Output of a DFT surrogate for materials that may not exist (not simulated directly)

Crystal	Symmetry	Method	Result
Sn13H16O3Ge	Cc	ML-r2SCAN+rVV10	effective mass of a hole (m*h) 1.75 m₀
Sr₂Ac₄Sn₃S₁₁	P2₁2₁2₁	ML-r2SCAN+rVV10	effective mass of a hole (m*h) 1.13 m₀
NiAu2InO6	C2/c	ML-r2SCAN+U	effective mass of a hole (m*h) 3.19 m₀
La₁₃Ga₄Sb₃Rh₂O₂₄	P2₁	ML-r2SCAN meta-GGA	effective mass of a hole (m*h) 2.25 m₀
Be6SiCl4F12	I-43m	ML-r2SCAN meta-GGA	effective mass of a hole (m*h) 11.3 m₀
VOBr₃	Pnma	ML-r2SCAN+rVV10	effective mass of a hole (m*h) 2.79 m₀
HgSn₂S₄	P1̄	ML-r2SCAN+rVV10	effective mass of a hole (m*h) 0.67 m₀
KNaHgSe₂	P2/c	ML-r2SCAN+rVV10	effective mass of a hole (m*h) 1.51 m₀
Na₂CuBr₄	P4/mmm	ML-r2SCAN+rVV10	effective mass of a hole (m*h) 2.47 m₀
Cs₂SnP₂Se₆	P2₁/c	ML-r2SCAN+rVV10	effective mass of a hole (m*h) 2.55 m₀
RaTmFe₄O₇	P2₁	ML-r2SCAN+U	effective mass of a hole (m*h) 27.1 m₀
Pr3SeN7	P1	ML-r2SCAN meta-GGA	effective mass of a hole (m*h) 1.69 m₀
Li4CaO3	R-3m	ML-r2SCAN meta-GGA	effective mass of a hole (m*h) 1.96 m₀
Ti₅Mo₃Se₄O₂₂	P422	ML-r2SCAN+U	effective mass of a hole (m*h) 7.7 m₀
NaBSe₄O₁₄	P2₁/c	ML-r2SCAN meta-GGA	effective mass of a hole (m*h) 18.6 m₀
Cs4V2S7	C2/m	ML-r2SCAN+rVV10	effective mass of a hole (m*h) 2.43 m₀
SrMg₅Br₁₂	C2/m	ML-r2SCAN+rVV10	effective mass of a hole (m*h) 2.35 m₀
MnBe₇Si₈N₁₆	P1	an ML model of a calculation of effective masses (r2SCAN on HSE06's structure, without spin-orbit coupling)	avg. mh* 11.4 m₀
C10H20Br2GePo4	P2/c	ML-r2SCAN+rVV10	effective mass of a hole (m*h) 1.49 m₀
Ca₂In₃Te₅Au₅	P2₁/c	ML-r2SCAN meta-GGA	effective mass of a hole (m*h) 0.57 m₀
CaZr(TeO₄)₂	C2/m	ML-r2SCAN meta-GGA	effective mass of a hole (m*h) 2.47 m₀
Si₂₇H₆S₄N₄ClF₇	P1̄	ML-r2SCAN+rVV10	effective mass of a hole (m*h) 1.00 m₀
GaNbWO₆	P2₁/c	ML-r2SCAN meta-GGA	effective mass of a hole (m*h) 4.1 m₀
LiAl₂O₂N	Cmc2₁	ML-r2SCAN+rVV10	effective mass of a hole (m*h) 3.9 m₀